Estimates from a network trained on simulations for materials that may not exist (not simulated directly).

With ML-r2SCAN, we obtain for an isolated Si impurity in bct indium a ΔH_sol (elemental solute reference) of 1.2 eV.

Calculations on the (001) surface of MgO [Pnma] with ML-r2SCAN+rVV10 yield a surface energy of 1.4 J/m².

Calculations on a NiGa/germanium(111) Schottky contact with ML-r2SCAN yield an areal energy density of the interface of 0.7 J/m².

Calculations on N substituting for S (N_S) in stannite Ag2ZnSiS4 (in the growth that favours it most) with ML-r2SCAN with HSE06 band edges (remark: further charges may be stable) yield a formation energy with the Fermi level at midgap of 2.3 eV.

With ML-HSE06 with spin–orbit coupling, we obtain for the InAsP (68.75% P)/aluminum arsenide heterojunction on a (001) In0.875Al0.125P substrate (remark: this method failed a lab check) a conduction band offset E_c(AlAs) − E_c(InAs0.3125P0.6875) of 0.5 eV.

With ML-r2SCAN+rVV10, we obtain for the (11-2) monoclinic AgGeSbSe3 surface [P2_1/c] an ionization potential of 5.2 eV.

Calculations on triclinic C16H11F4CsN6 [P-1] with ML-r2SCAN+rVV10 yield an effective hole mass of 13 m₀.

Calculations on amorphous La2O3/B2O3-doped SiO2 (12.6 mol% La2O3 and 7.2 mol% B2O3) with ML-r2SCAN with HSE06's shift (remark: a learned potential made the glass; this method failed a lab check) yield a predicted Tauc band gap of 6.6 eV.

With ML-DD-RSH-CAM, we obtain for Sn substituting for In (Sn_In) in hexagonal In3AsO4 [P6_3] (remark: further charges may be stable) a (+/0) defect level above the top of the valence band of 1.0 eV.

With ML-r2SCAN, we obtain for the amorphous SiO2/HfO2 interface with 10.9×10¹⁴ phosphorus atoms per cm² added as an oxide layer (remark: a learned potential made the glass; this method failed a lab check; the HfO2 is largely crystalline) a V_t shift of -0.48 V.

With ML-r2SCAN, we obtain for the (221) orthorhombic MgZr2HfBi4 surface [Cmmm] a work function Φ of 4.0 eV.

With ML-r2SCAN+rVV10, we obtain for amorphous Co49Hf39Y12 oxide (remark: a learned potential made the glass) a Young's modulus of elasticity of 122 GPa.

Calculations on the (010) orthorhombic CdZn2Si3As2P4 surface [Fdd2] with ML-r2SCAN yield a surface energy of 0.8 J/m².

Calculations on N substituting for O (N_O) in tetragonal LiCuO [I4/mmm] (in the growth that favours it most) with ML-r2SCAN with HSE06 band edges (remark: further charges may be stable) yield a formation energy with the Fermi level at midgap of 3.1 eV.

With ML-r2SCAN with HSE06 band edges, we obtain for a P antisite on the O site (P_O) in triclinic Al11O15P [P1] (in the growth that favours it most) (remark: further charges may be stable) a formation energy with the Fermi level at midgap of 2.9 eV.

Calculations on LiMn9Ge8Te18 [Cmmm] with ML-r2SCAN yield a predicted energy band gap of 0.0 eV.

With ML-HSE06, we obtain for Li6MgV2O9 [C2] a predicted energy band gap of 4.5 eV.

With ML-r2SCAN+rVV10, we obtain for P42/nmc ZrO2(001) on R-3m CuGaO2(01-12), fit 2 (remark: this method failed a lab check) a W_sep of 1.4 J/m².

With ML-r2SCAN, we obtain for MoNi2GaN [P4/mmm] a plasma energy of 3.9 eV.

Calculations on monoclinic SiSb [P2/m] (temperature: 300) with ML-r2SCAN+rVV10 yield an isotope-pure κ_ph at T = 300 K, averaged over directions (BTE, r2SCAN) of 15 W/(m K).

With ML-HSE06, we obtain for tetragonal CaSc2Ga9 [P4/mmm] a predicted energy band gap of 0.0 eV.

With ML-r2SCAN+U and HSE06, we obtain for monoclinic BaWF5 [C2/c] a low-frequency dielectric constant of 5.6.

Calculations on an a-Sc0.6Tb0.4O1.5 gate dielectric on gallium arsenide with ML-r2SCAN with hybrid band edges (remark: a learned potential made the glass; this method failed a lab check; 4f levels left out) yield a conduction band offset (Sc0.6Tb0.4O1.5 relative to GaAs) of 2.0 eV.

With ML-r2SCAN+rVV10 with HSE06 band edges, we obtain for P-6c2 BaTiSi3O9(0001) on Pm-3m BaSnO3(110), fit 4 a valence band offset E_v(BaTiSi3O9) − E_v(BaSnO3) of -0.1 eV.

With ML-r2SCAN, we obtain for the (010) orthorhombic CdPrF4 surface [Pnma] (remark: 4f levels left out) an ionization potential of 4.8 eV.

Calculations on MgInAlSiO6 [P21] with ML-r2SCAN yield an E_form of -2.7 eV atom⁻¹.

With ML-HSE06 with spin–orbit coupling, we obtain for the In0.125Ga0.875As0.25P0.75/AlGaAs (37.5% Al) heterojunction on a (001) GaAs substrate (remark: this method failed a lab check) a conduction band offset E_c(Al0.375Ga0.625As) − E_c(In0.125Ga0.875As0.25P0.75) of 0.1 eV.

With ML-r2SCAN+rVV10 with HSE06 band edges, we obtain for a film of tantalum(110) on disilicon dinitride oxide (010) (sinoite type) an electron barrier height of 3.7 eV.

Calculations on hexagonal Mg6Ga6NiAs2Rh6 [P-62m] with ML-r2SCAN yield a plasma energy of 4.0 eV.

Calculations on tetragonal Pd5TlTe [P4/mmm] with ML-r2SCAN+rVV10 yield a K_0 of 144 GPa.

With ML-r2SCAN, we obtain for La2Ga6Ge3 [P-4m2] a plasma energy of 4.3 eV.

Calculations on Sn and Te on each other's sites in Ga2SnTe [I-42d] (charge: 0) with ML-r2SCAN+rVV10 yield a defect formation energy E_form of a closely spaced antisite pair of 0.6 eV.